Estimates, from a fitted model

Table. ML-estimated bandgap [eV].
K1.2Tl0.8TeI6 (P21/c) is 1.47
Sr6Ta3In3Cl4O32 is 4.64
TlIn2CuSe4 is 1.13
Zn4Ge3S9Cl2 is 2.98
Ag8SiSe6 is 1.09
Pb10(PO4)6(OCl)2 is 4.08
K0.95Cs0.05F is 10.37
Te0.49GaSe0.51 is 1.68